Estimated by a model fitted to DFT

4H-SiC, S_C substitution beside substitutional chlorine on the carbon sublattice
functional: surrogate HSE06
binding energy (positive if they attract) (Fermi level at the valence band's top): -2.42 eV

HfZrO4 (Pc), nearest-neighbor pair of a Na_Zr substitution and substitutional Ge on the Zr sublattice, an ordered alloy
functional: estimated HSE06
fixed-charge binding energy for Ge_Zr(0) + Na_Zr(-1) → Ge_Zr–Na_Zr(-1): 0.87 eV

cubic CdTe, nearest-neighbor pair of substitutional titanium on the cadmium sublattice and gallium at a cadmium site
functional: estimated HSE06
binding energy (attraction positive) for Ga_Cd(+1) + Ti_Cd(+2) → Ga_Cd–Ti_Cd(+3): -0.45 eV

rutile GeO2, Al at a Ge site paired with a Si atom occupying an O site
functional: ML-HSE06
neutral-state association energy: 2.22 eV

baddeleyite (ZrO2), complex of In substituting for Zr and N at an O site
functional: surrogate HSE06
reaction energy gain for In_Zr(-1) + N_O(+2) → In_Zr–N_O(+1): 0.83 eV

zinc-blende InP (F-43m), Cu on In's site next to interstitial Cl
functional: ML-HSE06
binding energy (positive if they attract) (Cu_In(-2) + Cl_i(+1) → Cu_In–Cl_i(-1)): 1.29 eV

polar orthorhombic HfO2, nearest-neighbor pair of a sodium atom at an interstitial site and phosphorus at a hafnium site
functional: ML-HSE06
energy released by the reaction P_Hf(-1) + Na_i(+1) → P_Hf–Na_i(0): 0.83 eV

diamond-cubic Ge, one Li atom in an interstitial position next to one Cl atom in an interstitial position
functional: ML-estimated HSE06
complex binding energy, Cl_i(0) + Li_i(+1) + e⁻ → Cl_i–Li_i(0): 0.46 eV

CuAu-I ordered InGaAs2, complex of As at a Ga site and an extra, interstitial Li atom, an ordered alloy
functional: ML-HSE06
binding energy (positive if they attract) (As_Ga(+1) + Li_i(+1) → As_Ga–Li_i(+2)): -0.25 eV

c-Si, Be_Si substitutional defect with one Au atom in place of a host Si atom as its nearest neighbour
functional: surrogate HSE06
stabilization energy of the pair in Au_Si(+1) + Be_Si(-2) → Au_Si–Be_Si(-1): 1.32 eV

zinc-blende ZnTe, single Co interstitial paired with a single Nb atom replacing Zn at nearest-neighbour distance
functional: ML-estimated HSE06
binding energy (Fermi level at mid-gap): 0.12 eV

wurtzite GaN, N vacancy paired with a missing N atom
functional: ML-predicted HSE06
pair binding energy at total charge 0: 1.07 eV

β-Si3N4, S_N-Mn_i complex
functional: ML-estimated HSE06
binding energy associated with S_N(-1) + Mn_i(0) → S_N–Mn_i(-1): 1.11 eV

wurtzite AlN (P63mc), P on N's site next to interstitial N
functional: ML-estimated HSE06
energy lowering upon pairing, P_N(+1) + N_i(+1) → P_N–N_i(+2): 1.66 eV

C (Fd-3m), N on C's site next to interstitial F
functional: ML-predicted HSE06
fixed-charge binding energy (q = -2): 0.45 eV

α-quartz SiO2, Fe on Si's site next to Ga on Si's site
functional: ML-estimated HSE06
energy gain upon Fe_Si(-1) + Ga_Si(-1) → Fe_Si–Ga_Si(-2): -1.11 eV

bixbyite Sc2O3, Te occupying one O site immediately neighbouring a vacancy left by a missing Sc atom
functional: estimated HSE06
binding energy at E_F = mid-gap: 2.65 eV

sapphire (Al2O3), Ge at an Al site paired with Sn replacing an Al atom
functional: ML-estimated HSE06
binding energy in the neutral charge state: 1.45 eV

hexagonal BN, O on N's site next to W on B's site
functional: ML-predicted HSE06
E_B (neutral): 3.16 eV

ceria (CeO2), Al on Ce's site next to Be on Ce's site
functional: ML-predicted HSE06
binding energy (positive if they attract) (between neutral defects): 1.11 eV

InGaZnO4 (P2/m), Be_Zn-Re_Ga pair, an ordered alloy
functional: surrogate HSE06
binding energy at E_F = the conduction band's bottom: 0.15 eV

wurtzite ZnO, nearest-neighbour configuration of an interstitial C atom and a single As atom replacing O
functional: surrogate HSE06
fixed-charge binding energy (q = +3): 0.47 eV

bixbyite In2O3, nearest-neighbor pair of substitutional Nb on the In sublattice and N in place of one O atom
functional: estimated HSE06
complex binding energy with E_F at mid-gap: 0.32 eV

cubic ZnS, complex of substitutional La on the Zn site and a vacancy left by a missing Zn atom at nearest-neighbour separation
functional: ML-HSE06
binding energy (positive if they attract) (La_Zn(+1) + v_Zn(-2) → La_Zn–v_Zn(-1)): 1.19 eV

hexagonal La2O3, one C atom in place of a host La atom in the first coordination shell of substitutional W on the La site
functional: surrogate HSE06
binding energy (positive if they attract) (C_La(-1) + W_La(+1) → C_La–W_La(0)): 1.59 eV

rutile SnO2, substitutional Mg on the Sn site directly beside one N atom in place of a host O atom
functional: ML-predicted HSE06
binding energy (Fermi level at mid-gap): 1.55 eV

cubic CaF2, Sn replacing a Ca atom beside Na substituting for Ca
functional: ML-HSE06
neutral complex dissociation energy: 4.26 eV

beta-Ga2O3, Mg on the Ga sublattice with one Nb atom in place of a host Ga atom as its nearest neighbour
functional: ML-estimated HSE06
pair binding energy (Mg_Ga(-1) + Nb_Ga(+1) → Mg_Ga–Nb_Ga(0)): 0.52 eV

anatase TiO2 (I41/amd), nearest-neighbour pair of the K_i defect and one Sr atom in place of a host Ti atom
functional: surrogate HSE06
binding energy of the complex formed via Sr_Ti(0) + K_i(+1) → Sr_Ti–K_i(+1): 0.2 eV

rhombohedral perovskite LaAlO3, nearest-neighbor pair of a beryllium atom at an interstitial site and silver on the lanthanum site
functional: surrogate HSE06
defect-pair binding energy for Ag_La(-2) + Be_i(+2) → Ag_La–Be_i(0): 1.62 eV

2H-MoS2 (P63/mmc), Si on Mo's site next to interstitial K
functional: estimated HSE06
complex binding energy for total charge 0: 0.66 eV

zincblende gallium arsenide, vanadium in an interstitial position paired with a S-on-As substitution
functional: ML-HSE06
pair binding energy (S(As)^{+} + vanadium(i)^{+} → (S(As)–vanadium(i))^{2+}, isolated defects minus complex): -0.21 eV